{"compound": "Li6LaAs3", "space_group": "P1, #1", "method": "ML-DFT (r2SCAN)", "volume [Å³ per atom]": 17.9}
{"compound": "Ca2Nb2Cu5Sn4Pd3", "space_group": "C2/m, #12", "method": "ML-DFT (r2SCAN)", "absorption of a small sphere in water (400 to 700 nm) [μm²/μm³]": 15.1}
{"compound": "Mg4MnGd5", "space_group": "C2221", "method": "ML-DFT (r2SCAN)", "elastic constant (C44) [GPa]": 31.4}
{"compound": "Pt3ZnB2", "space_group": "Pmma", "method": "ML-DFT (r2SCAN)", "elastic constant (C13) [GPa]": 155}
{"compound": "Zr2IrAuC", "space_group": "P4/mmm", "method": "ML-DFT (r2SCAN)", "elastic constant (C66) [GPa]": 55.4}
{"compound": "Al5Zn5Cd8Cu4Pd", "space_group": "I-43m, #217", "method": "ML-DFT (r2SCAN)", "states at Fermi level [per eV per atom]": 0.233}
{"compound": "Zn17Mg7Se24", "space_group": "Pmm2", "method": "ML-r2SCAN+U", "density [g/cm³]": 4.63}
{"compound": "Tl9AcSe6", "space_group": "I4/m, #87", "method": "ML-r2SCAN+rVV10 and PBEsol", "strongest infrared line's intensity [km/mol]": 1269}